La2PtZn2 (C2/m), (101) surface by ML-DFT-r2SCAN → specific surface energy 0.89 J m⁻²
Ni(100) [Fm3̄m]/BaSnO₃(100) [Pm3̄m] interface by ML-r²SCAN+rVV10 with HSE06 band edges (remark: this method failed a lab check) → Ec − EF at the interface -0.25 eV
AgMg(110)–rutile-type SnO₂(101) interface by ML-r²SCAN+rVV10 (remark: this method failed a lab check) → interfacial cleavage energy 2.25 J m⁻²
amorphous SiO₂/HfO₂ stack with a layer of phosphorus oxide at a cation areal density of 10.9×10¹⁴ cm⁻² by ML-DFT-r2SCAN (remark: a learned potential made the glass; this method failed a lab check; the HfO2 is largely crystalline) → ΔVt -0.478 V
β-Al0.75In0.5Ga0.75O3/β-AlIn0.25Ga0.75O3 on β-Al1.25In0.5Ga0.25O3(−201) by an ML model of a dielectric-dependent hybrid + spin-orbit coupling (remark: this method failed a lab check) → VBM of β-Al₀.₇₅In₀.₅Ga₀.₇₅O₃ relative to β-AlIn₀.₂₅Ga₀.₇₅O₃ 0.35 eV
Sc2IrGa3 (P63/mmc), (11-20) surface by ML-DFT-r2SCAN → work function 4.03 eV
InₓGa₁₋ₓAs (x = 0.875)/GaAs₀.₂₅P₀.₆₈₇₅Sb₀.₀₆₂₅ heterojunction, (001) orientation, at the in-plane lattice constant of GaAs by ML-HSE06 + spin-orbit coupling (remark: this method failed a lab check) → VBM of In₀.₈₇₅Ga₀.₁₂₅As relative to GaAs₀.₂₅P₀.₆₈₇₅Sb₀.₀₆₂₅ 0.39 eV
amorphous 45ZnO·35SnO₂·20SiO₂ by ML-r²SCAN+rVV10 (remark: a learned potential made the glass) → mass per unit volume 5.32 g/cc